Q: What does ML-HSE06+SOC give for the Ga$_{0.1875}$Al$_{0.8125}$P–Ga$_{0.25}$In$_{0.75}$P heterointerface, pseudomorphic on In$_{0.375}$Al$_{0.625}$As(001) (remark: this method failed a lab check)?
A: The VBM of the first layer relative to the second layer is -0.14 eV.

Task: estimate the ML-HSE06+SOC result for the GaSb–GaSb$_{0.75}$P$_{0.25}$ heterointerface, pseudomorphic on In$_{0.555}$Ga$_{0.445}$As(110) (remark: this method failed a lab check).
Answer: VBM of the first layer relative to the second layer 0.33 eV

Task: estimate the ML-HSE06+SOC result for the Al$_{0.25}$Ga$_{0.75}$As$_{0.5625}$P$_{0.1875}$Sb$_{0.25}$–Ge heterointerface, pseudomorphic on Si$_{0.25}$Ge$_{0.75}$(001) (remark: this method failed a lab check).
Answer: VBM of the first layer relative to the second layer -0.41 eV

Task: estimate the ML-HSE06+SOC result for the In$_{0.375}$Ga$_{0.625}$As$_{0.5}$Sb$_{0.5}$–GaSb heterointerface, pseudomorphic on Hg$_{0.5}$Mg$_{0.5}$Se(001) (remark: this method failed a lab check).
Answer: VBM of the first layer relative to the second layer -0.26 eV

Task: estimate the ML-HSE06+SOC result for the Mg$_{0.25}$Zn$_{0.75}$Se–GaP heterointerface, pseudomorphic on GaAs(110) (remark: this method failed a lab check).
Answer: VBM of the first layer relative to the second layer -0.77 eV

Task: estimate the ML-HSE06+SOC result for the In$_{0.125}$Al$_{0.1875}$Ga$_{0.6875}$As$_{0.5}$Sb$_{0.5}$–GaSb$_{0.75}$As$_{0.25}$ heterointerface, pseudomorphic on InAs(001) (remark: this method failed a lab check).
Answer: VBM of the first layer relative to the second layer -0.18 eV

Task: estimate the ML-HSE06+SOC result for the Al$_{0.9375}$In$_{0.0625}$N–GaN heterointerface, pseudomorphic on In$_{0.14}$Al$_{0.86}$N(10$\bar{1}$0) (remark: this method failed a lab check).
Answer: VBM of the first layer relative to the second layer -0.68 eV

Q: What does ML-HSE06+SOC give for the In$_{0.25}$Al$_{0.125}$Ga$_{0.625}$As–GaP heterointerface, pseudomorphic on GaAs(001) (remark: this method failed a lab check)?
A: The VBM of the first layer relative to the second layer is 0.32 eV.

Task: estimate the ML-HSE06+SOC result for the GaAs–Ga$_{0.4375}$In$_{0.5625}$P heterointerface, pseudomorphic on GaAs(110) (remark: this method failed a lab check).
Answer: VBM of the first layer relative to the second layer 0.42 eV

Q: What does ML-HSE06+SOC give for the In$_{0.1875}$Al$_{0.125}$Ga$_{0.6875}$As$_{0.625}$P$_{0.375}$–GaP$_{0.0625}$As$_{0.9375}$ heterointerface, pseudomorphic on GaAs$_{0.9375}$Sb$_{0.0625}$(110) (remark: this method failed a lab check)?
A: The VBM of the first layer relative to the second layer is -0.19 eV.

Task: estimate the ML-HSE06+SOC result for the AlSb$_{0.5}$As$_{0.5}$–InP$_{0.5625}$As$_{0.4375}$ heterointerface, pseudomorphic on InAs(001) (remark: this method failed a lab check).
Answer: VBM of the first layer relative to the second layer 0.16 eV

Q: What does ML-HSE06+SOC give for the In$_{0.625}$Al$_{0.1875}$Ga$_{0.1875}$As–Ga$_{0.5}$In$_{0.5}$As heterointerface, pseudomorphic on GaSb(110) (remark: this method failed a lab check)?
A: The VBM of the first layer relative to the second layer is -0.13 eV.